Calculated results with some random noise added

[approximate hybrid DFT (HSE06)] m-HfO2, oxygen-site nitrogen next to hafnium-site lutetium (remark: the host may rearrange around Lu_Hf–N_O(+3); the host may rearrange around Lu_Hf–N_O(+2)): (+3/+2) thermodynamic transition level above the valence band edge = 1.31 eV
[approximate hybrid DFT (HSE06)] C [Fd-3m, #227], substitutional sulfur impurity next to a substitutional phosphorus impurity: (−1/−2) thermodynamic transition level above the valence band edge = 4.86 eV
[approximate hybrid DFT (HSE06)] AlN, nitrogen self-interstitial next to aluminum-site silicon: (+2/+1) thermodynamic transition level above the valence band edge = 1.41 eV
[approximate hybrid DFT (HSE06)] Si, lithium interstitial next to a substitutional gold impurity: (−1/−2) thermodynamic transition level above the valence band edge = 1.41 eV